Estimated by a model fitted to DFT

Formula; Theory; Remark; Result
BaHI(001) with a NbP(001) overlayer; ML-estimated r2SCAN+rVV10; this method failed a lab check: work of separation; ideal work of separation (W_sep) 1 J/m²
Ag(001)/B-type pentoxide-type Ta₂O₅(100); ML-estimated r2SCAN+rVV10; this method failed a lab check: a work of adhesion's change between two substrates; separation work 0.7 J/m²
LiBr(100) with a Zr₃Te(110) overlayer; ML-estimated r2SCAN+rVV10; this method failed a lab check: work of separation; ideal work of separation (W_sep) 0.8 J/m²
KCl(100) with a K₂PtS₂(001) overlayer; ML-estimated r2SCAN+rVV10; -; ideal work of separation (W_sep) 0.3 J/m²
Y₃Ge₄(001) with a WTe₂(001) overlayer; ML-estimated r2SCAN+rVV10; -; ideal work of separation (W_sep) 0.8 J/m²
MgO(100) with a TaS₂(0001) overlayer; ML-estimated r2SCAN+rVV10; this method failed a lab check: work of separation; ideal work of separation (W_sep) 0.7 J/m²
As₂O₅(100) with a Mg₂NF(001) overlayer; ML-estimated r2SCAN+rVV10; -; ideal work of separation (W_sep) 2 J/m²
AgCl(100) with a Ru(101̄0) overlayer; ML-estimated r2SCAN+rVV10; this method failed a lab check: work of separation; ideal work of separation (W_sep) 1.6 J/m²
YP(100) with a FeNi(001) overlayer; ML-estimated r2SCAN+rVV10; -; ideal work of separation (W_sep) 2.3 J/m²
ScGe(111) with a CrO₂(101) overlayer; ML-estimated r2SCAN+rVV10; -; ideal work of separation (W_sep) 2.8 J/m²
Zr₂Ni(211) with an Ir(100) overlayer; ML-estimated r2SCAN+rVV10; -; ideal work of separation (W_sep) 6.1 J/m²
LiPd(0001) with a Pd₂Si(112̄1) overlayer; ML-estimated r2SCAN+rVV10; -; ideal work of separation (W_sep) 2.9 J/m²
P6/mmm TiB2(0001) on P42/mnm RuO2(101); ML-estimated r2SCAN+rVV10; -; ideal work of separation (W_sep) 6.1 J/m²
TiS₂(0001) with a ZrSiO₄(100) overlayer; ML-estimated r2SCAN+rVV10; -; ideal work of separation (W_sep) 0.3 J/m²
CuAu(101)/orthorhombic perovskite-type LaGaO₃(120); ML-estimated r2SCAN+rVV10; this method failed a lab check: a work of adhesion's change between two substrates; separation work 0.9 J/m²
P63/mmc Ti3SiC2(0001) on Pm-3m HoMg(100); ML-estimated r2SCAN+rVV10; -; ideal work of separation (W_sep) 3.5 J/m²
Mg(0001)/spinel-type ZnAl₂O₄(001); ML-estimated r2SCAN+rVV10; this method failed a lab check: a work of adhesion's change between two substrates; separation work 1 J/m²
Im-3m Cr(100) on F-43m CdTe(110); ML-estimated r2SCAN+rVV10; this method failed a lab check: work of separation; ideal work of separation (W_sep) 1.2 J/m²
Ba₂PCl(0001) with a CaO₂H₂(0001) overlayer; ML-estimated r2SCAN+rVV10; -; ideal work of separation (W_sep) 0.2 J/m²
Th₃Sb₄(110) with a TmMg(110) overlayer; ML-estimated r2SCAN+rVV10; this method failed a lab check: work of separation; ideal work of separation (W_sep) 1.8 J/m²
FePt(101) with an YPd₃(100) overlayer; ML-estimated r2SCAN+rVV10; -; ideal work of separation (W_sep) 3.2 J/m²
MgPd(100) with an IrGe(001) overlayer; ML-estimated r2SCAN+rVV10; -; ideal work of separation (W_sep) 2.9 J/m²
PtCoO₂(011̄2) with an Ir(110) overlayer; ML-estimated r2SCAN+rVV10; -; ideal work of separation (W_sep) 3.2 J/m²
Mo₂N(100) with a Cu(111) overlayer; ML-estimated r2SCAN+rVV10; -; ideal work of separation (W_sep) 3.1 J/m²
LaTe(100) with a Re(101̄0) overlayer; ML-estimated r2SCAN+rVV10; -; ideal work of separation (W_sep) 2.5 J/m²
Pnma PbBr2(100) on Fm-3m Rb2PtCl6(100); ML-estimated r2SCAN+rVV10; -; ideal work of separation (W_sep) 0.2 J/m²
P6/mmm YB2(10-11) on Pm-3m YAg(100); ML-estimated r2SCAN+rVV10; -; ideal work of separation (W_sep) 2.3 J/m²
BaTiF₆(112̄0) with an YB₂(101̄1) overlayer; ML-estimated r2SCAN+rVV10; this method failed a lab check: work of separation; ideal work of separation (W_sep) 1 J/m²
trigonal Si₃N₄(101̄0) with an IrP₃(100) overlayer; ML-estimated r2SCAN+rVV10; -; ideal work of separation (W_sep) 2.5 J/m²
RuAl(110)/calcite-type CaCO₃(101̄4); ML-estimated r2SCAN+rVV10; this method failed a lab check: a work of adhesion's change between two substrates; separation work 0.7 J/m²
Ca₂Si(001) with a CuTe(001) overlayer; ML-estimated r2SCAN+rVV10; this method failed a lab check: work of separation; ideal work of separation (W_sep) 0.9 J/m²
NiSb(101̄1) with a Co₂B(110) overlayer; ML-estimated r2SCAN+rVV10; -; ideal work of separation (W_sep) 3.8 J/m²